| compound | symmetry | system | functional | remark | result |
|---|---|---|---|---|---|
| amorphous Si71La19Ti10 oxynitride with 19% N | - | - | ML-HSE | a learned potential made the glass | estimated gap with tail states 3.77 eV |
| La0.5Bi0.5InO3/Sr0.5Pb0.5Sn0.75Ti0.25O3 on LaScO3(001) | - | - | an ML model of a dielectric-dependent hybrid + spin-orbit coupling | this method failed a lab check | hole barrier from the first layer into the second 0.14 eV |
| monoclinic MgMn(SeO4)2(111) | C2/m, No. 12 | from the bulk band edges | ML-r²SCAN+U | - | ionization potential 7.42 eV |
| VTe2/HfSe2 monolayer junction | - | - | ML-r²SCAN+rVV10 | - | unrelaxed work of separation 0.27 J/m² |
| monoclinic YHfNbAlSi3(011) | P21, No. 4 | - | ML-r²SCAN | - | surface energy 1.71 J/m² |
| amorphous Ta44Ti24Nb19Ga13 oxide | - | - | ML-r²SCAN+rVV10 | a learned potential made the glass | formation energy -2.94 eV/atom |
| hexagonal Hf5Zn3(10-12) | P63/mcm, No. 193 | - | ML-r²SCAN | - | work function 4.01 eV |
| Sr6N3H2Br | R3m | - | ML-r²SCAN | - | mean electron effective mass 1.08 electron masses |